Output of a DFT surrogate for known or invented materials (not first-principles results):

Calculations on Ta3PoI7 (Pbcm) with ML-r2SCAN+rVV10 yield a ΔH_f of -0.5 eV/atom.

Calculations on MnRh2Ir5 (I4/mmm) with ML-r²SCAN yield a plasma frequency of 5.6 eV.

Calculations on AgSH·H2O (C2/m) with ML-r2SCAN+rVV10 yield an electron effective mass of 0.4 m₀.

With ML-r2SCAN+U, we obtain for Fe3O2F5(100) (P2_1/c) (from the bulk band edges) a valence band maximum below the vacuum level of 8.6 eV.

Calculations on Y2Zr9Ti9N20 (I4/mmm) with ML-HSE06 yield an estimated energy gap of 0.0 eV.

Calculations on F-43m ZnSe(100) on R-3 ZnSnF6(01-12) with ML-r2SCAN+rVV10 with HSE06 band edges yield an E_v(ZnSe) - E_v(ZnSnF6) of 5.3 eV.

Calculations on tetragonal SnO(001) grown on orthorhombic RuAs2(010) with ML-r2SCAN+rVV10 (remark: this method failed a lab check) yield an interface separation energy of 0.7 J/m^2.

With ML-r2SCAN0, we obtain for CsAsO3 (P-42_1c) (remark: without LO-TO splitting) an ω_max(Γ) of 983 cm^-1.

With ML-r²SCAN, we obtain for Ti2Zn4InBiO12 (C2) a high-frequency dielectric constant ε_∞ of 5.3.

Calculations on Na4Ca2Zn2Si11(010) (Pbcm) with ML-r2SCAN+rVV10 yield a specific surface energy of 0.8 J/m^2.

With ML-r²SCAN, we obtain for Mg2Ga2Te2Se3 (P-3m1) a ΔH_f of -0.9 eV/atom.

With ML-r2SCAN+rVV10, we obtain for Im-3m Nb(110) on P63/mmc BaAgSb(11-20), fit 3 (remark: this method failed a lab check) an interface separation energy of 2.0 J/m^2.

Calculations on a-C94H6 (mass density 2.949 g cm⁻³) with ML-r2SCAN+rVV10 (remark: a learned potential made the glass) yield an energy of formation from the elements of 0.6 eV/atom.

Calculations on the ZnTe–CdxMg1−xSe (x = 0.8125) heterointerface, (110) orientation, at the in-plane lattice constant of AlSb with ML-HSE06 + spin-orbit coupling (remark: this method failed a lab check) yield an E_c(Cd0.8125Mg0.1875Se) - E_c(ZnTe) of -1.2 eV.

Calculations on diffusion of interstitial O in V2Si4O13 (P1) (ion charge: 2, path: the easiest) with ML-HSE06 on a learned potential's paths yield an E_m of 1.1 eV.

Calculations on the a-Al2O3/Ba3Fe interface with ML-r²SCAN (remark: a learned potential made the glass; this method failed a lab check) yield an eWF of 3.3 eV.